Output of a DFT surrogate for known or invented materials.

Within ML-r²SCAN+rVV10, NiBN in P21/m is found to have a volume of 8.08 Å³ per atom.

Within ML-DFT (r2SCAN), Co3NiPt4 in No. 139 is found to have a largest spin moment within a sphere of 2.25 μB.

Within ML-DFT (r2SCAN), Y15In2Fe6Ru in No. 123 is found to have a sunlight absorbed by an opaque piece of 45.3 %.

CdInIO6 in No. 163 was studied in ML-DFT (r2SCAN), where its estimated least direct gap with spin-orbit coupling equals 1.86 eV.

ordered In0.25Al0.75Sb in No. 215 was studied in ML-DFT (r2SCAN), where its largest shear d equals 2.05 pC/N.

As2(CN2)3 in No. 2 was studied in ML-DFT (r2SCAN), where its highest phonon frequency equals 2350 cm-1.

CsK5H6 in No. 1 was studied in ML-r²SCAN+rVV10, where its distance to the next conduction band equals 0.43 eV.

MnRuAs2 in Pmn21 was studied in ML-DFT (r2SCAN) (remark: probably metallic, and in good metals electrons carry most of the heat), where its minimum lattice thermal conductivity equals 0.94 W/(m K).

Li2Sc2O in No. 227 was studied in ML-DFT (r2SCAN), where its bulk over shear modulus equals 1.75.

RbLaGa2Bi2Se10 in No. 216 was studied in ML-r²SCAN and r²SCAN+rVV10, where its highest polar longitudinal frequency equals 275 cm-1.

Within ML-DFT (r2SCAN), Sc2SnTe in No. 160 is found to have a reflectance (450 nm) of 42.3 %.

Within ML-DFT (r2SCAN), HoPt2Ta2 in P4/nmm is found to have an elastic constant (C11) of 254 GPa.

amorphous Zn58Ga31In11 oxide was studied in ML-r²SCAN+rVV10 (remark: a learned potential made the glass), where its mean bond length equals 1.975 Å.

Na6ScNb3Si6O24 in No. 1 was studied in ML-DFT (r2SCAN), where its zero point energy equals 80 meV/atom.

Within ML-r²SCAN+U, CsLu4V5As2O21 in No. 14 is found to have a log moment slope with log volume of 0.07.

Ti8PtAu3 in No. 123 was studied in ML-DFT (r2SCAN), where its width of hyperbolic range equals 0.000 eV.

Within ML-DFT (r2SCAN), Lu6Ti6MnSi3Ge2 in R3 is found to have an interband ε2 (0.5 eV) of 49.

La3Ag7Sb4 in No. 12 was studied in ML-DFT (r2SCAN), where its formation energy with spin-orbit coupling equals -0.61 eV/atom.

Within ML-r²SCAN+rVV10, Y2Er3MgBiSe4 in No. 216 is found to have a daylight through a 10 nm film of 59.4 %.

Within ML-r²SCAN+rVV10, PtFeGe6 in R-3 is found to have a reflectance (450 nm) of 58.0 %.

Within ML-DFT (r2SCAN), Y2Ti3Fe8Ni3O24 in No. 204 is found to have a mean field temperature of 769 K.

Zn45Mo7P2Ru3 in No. 71 was studied in ML-DFT (r2SCAN), where its cohesive energy equals 2.41 eV/atom.

Within ML-r²SCAN+rVV10 with HSE06 band edges, a trigonal CaO2H2(0001)/cubic ZnGa2O4(111) stack is found to have a conduction offset (film less substrate) of 0.11 eV.

Ca2MnPd3Zn4 in No. 115 was studied in ML-DFT (r2SCAN), where its permittivity at 633 nm (ε1) equals -13.0.

Nd2InGe2 in No. 127 was studied in ML-DFT (r2SCAN) (remark: probably metallic, and in good metals electrons carry most of the heat), where its minimum lattice thermal conductivity equals 0.560 W/(m K).

Zn2GdAsO6 in No. 146 was studied in ML-DFT (r2SCAN), where its Debye temperature of the mean phonon frequency equals 665 K.

ScUF6 in No. 225 was studied in ML-r²SCAN+U, where its distance to the next valence band of its spin equals 0.003 eV.

CrC3N3H6S6 in No. 148 was studied in ML-r²SCAN with spin–orbit coupling, where its valence spin splitting equals 0.00 meV.

MnPdF6 in No. 2 was studied in ML-DFT (r2SCAN), where its log moment slope with log volume equals 0.01.

MnGaI4 in No. 112 was studied in ML-DD-r²SCANH with spin-orbit coupling, where its excess of the least direct gap over the band gap by DD-r2SCANH equals 0.060 eV.

Within ML-r²SCAN shifted to the HSE06 gap, Y2Cu2O2SeS in No. 2 is found to have a birefringence at long wavelengths of 0.108.

Within ML-DFT (r2SCAN), FeCo2Pt6 in No. 69 is found to have a resistivity times mean free path along worst axis of 12.1 ×10⁻¹⁶ Ω m².